* In0.875Ga0.125As0.5Sb0.5/InAs interface, pseudomorphic on InP(001): ML-HSE06 with spin–orbit coupling (remark: this method failed a lab check) electron barrier from the first layer into the second -0.3 eV
* InAlAs (37.5% In)/AlAs interface, pseudomorphic on GaP0.5Sb0.5(001): ML-HSE06 with spin–orbit coupling (remark: this method failed a lab check) electron barrier from the first layer into the second -0.1 eV
* In0.9375Al0.0625As0.9375Sb0.0625/HgCdS (6.25% Hg) interface, pseudomorphic on InP(001): ML-HSE06 with spin–orbit coupling (remark: this method failed a lab check) electron barrier from the first layer into the second 0.1 eV
* SiGe (9.375% Ge)/SiGe (25% Ge) interface, pseudomorphic on ZnSe(001): ML-HSE06 with spin–orbit coupling (remark: this method failed a lab check) electron barrier from the first layer into the second 0.1 eV